# Learned estimates of DFT results for known or invented materials (not first-principles results)

[ML-r²SCAN, averaged at 300 K, over all directions] Rb7CuW2O10 [C2/c]: average hole effective mass = 25.8 m₀
[ML-r²SCAN+rVV10] Tl2Sc3Na9TeCl24 [No. 143]: m_h* = 15.4 m₀
[ML-r²SCAN+rVV10] C26H20N6 [F-43m]: m_h* = 7.5 m₀
[ML-r2SCAN] MoBiO4F [No. 12]: m_h* = 1.73 m₀
[ML-r²SCAN+U] V2HfCaO6 [No. 1]: m_h* = 12.1 m₀
[ML-r²SCAN+U] RaCo2P2O8 [No. 148]: m_h* = 8.0 m₀
[ML-r²SCAN+rVV10] NpTlNa2Br6 [No. 146]: m_h* = 26.5 m₀
[ML-r2SCAN] Np2MgCaK2O8 [No. 123]: m_h* = 4.9 m₀
[ML-r²SCAN+rVV10] Cs14CaNp7I14Br30 [I4/mmm]: m_h* = 8.2 m₀
[ML-HSE06 with spin-orbit coupling where it matters, averaged at 300 K, over all directions] Zr2Li10As3Se3S12 [No. 8]: avg. m_h* at the HSE06 level = 2.41 m₀
[ML-r²SCAN+rVV10] Fe2Ba3As4 [No. 15]: m_h* = 1.23 m₀
[ML-r²SCAN+U] SrFeNiGeBO7 [P-1]: m_h* = 9.3 m₀
[ML-r²SCAN+rVV10] ZrNa2Cl5Br [No. 107]: m_h* = 1.66 m₀
[ML-r²SCAN+rVV10] MnGaSb2Br5Cl7 [P-1]: m_h* = 6.3 m₀
[ML-r2SCAN] GaZnAgSe3 [No. 9]: m_h* = 0.69 m₀
[ML-r2SCAN] CeCaGe2O7 [No. 5]: m_h* = 3.7 m₀